Rough figures, taken from calculations and perturbed at random.

Within the approximate DFT-r2SCAN approximation, the highest solute-jump saddle-point energy Esp for B migration by the vacancy mechanism in Ga2O3 (C2/m, β-phase, on Ga's site, paired with a vacancy of Ga, charge -3) takes the value about 1.19 eV.
In approximate DFT-r2SCAN, the binding energy of the complex (positive if bound) for V_Mg^-2 + V_O^0 ⇌ (V_Mg–V_O)^-2 associated with the vacancy-vacancy pair (V_O–V_Mg) in MgO (Fm-3m) is about 0.4 eV.
Turning to germanium in aluminum at 850 K, the approximate DFT-r2SCAN grain boundary segregation energy for the lowest-energy site amounts to -0.5 eV.
Using approximate HSE06 + SOC, we find that the VBM of InAs relative to In0.6875Al0.3125As for the InAs/Al0.3125In0.6875As heterojunction, coherently strained to (110)-oriented InP is about 0.1 eV.
For the In2Se3-oct/PtSe2 vdW heterojunction (remark: this method failed a lab check: barrier for holes), the VBM of PtSe2 relative to In2Se3-oct expected from approximate r²SCAN+rVV10 with HSE06 band edges is 0.92 eV.
The CBM of Hg0.4375Cd0.5625S0.375Te0.625 relative to CdTe that approximate HSE06 + SOC assigns to the CdTe/Hg0.4375Cd0.5625S0.375Te0.625 heterojunction, coherently strained to (001)-oriented CdTe is -0.60 eV.
The approximate r²SCAN+rVV10 with HSE06 band edges functional places the n-type Schottky barrier height for P63/mmc TiSe(10-10) on P63/mmc MoSe2(0001) (remark: this method failed a lab check: a barrier's change between two metals on one substrate) at about 0.21 eV.
The value we adopt for the approximate DFT-HSE06 binding energy of the complex (positive if bound) for neutral defects of the vacancy-Fe pair (V_Ga–Fe_Ga) in wurtzite GaN (P6_3mc) is about 0.2 eV.
The entry for a tetragonal Y2BiO2(103) contact to tetragonal HfSiO4(110) (remark: this method failed a lab check: a barrier's change between two metals on one substrate) records the approximate r²SCAN+rVV10 with HSE06 band edges n-type Schottky barrier height as 2.39 eV.
Method: approximate DFT-r2SCAN; property: activation energy for diffusion (Ea); structure: vacancy-assisted diffusion of substitutional In on Nb sites in bcc Nb; value: about 2.9 eV.
Question: For crystalline Sc on amorphous Al2O3 with 7 O/nm² between them (remark: a learned potential made the glass), what is the work of separation with slabs frozen at the interface geometry in approximate DFT-r2SCAN? Answer: 2.60 J m-2.
Q: What is the approximate r²SCAN+rVV10 with HSE06 band edges p-type Schottky barrier height for a cubic Mo3Si(100) contact to cubic Bi4Ge3O12(100) (remark: this method failed a lab check: a barrier's change between two metals on one substrate)? A: about 2.9 eV.
We report the approximate DFT-HSE06 binding energy of the complex (positive if bound) for Fermi energy at mid-gap for the Sr-F pair (Sr_Hf–F_O) in ferroelectric orthorhombic HfO2 as about 1.24 eV.
Result for vacancy-assisted diffusion of substitutional Cu on Zn sites in wurtzite ZnO (2- charge state, unpaired electrons: 1), approximate DFT-HSE06 level, highest solute-jump saddle-point energy Esp: about 1.3 eV.
